Estimated by a model fitted to DFT

Formula  Space group  System  Method  Remark  Result
IGZO  P2/m  Y_{Ga}–Ag_{In}, compositionally ordered alloy  estimated HSE06 hybrid DFT  shallow levels aren't counted  trap level E_t − E_v (2-/-) 1.41 eV
ZrSiO4  I41/amd  Mo on Si's site next to Sb on Zr's site  estimated HSE06 hybrid DFT  shallow levels aren't counted  trap level E_t − E_v (2-/-) 5.82 eV
zinc-blende GeSi  -  V_{Ge}–Mg_{Ge}, compositionally ordered alloy  ML-predicted HSE06 hybrid DFT  shallow levels aren't counted  trap level E_t − E_v (3-/2-) 1.08 eV
m-hafnium oxide  -  Crᵢ–Sc_{Hf}  surrogate HSE06 hybrid DFT  shallow levels aren't counted  trap level E_t − E_v (2+/3+) 1.38 eV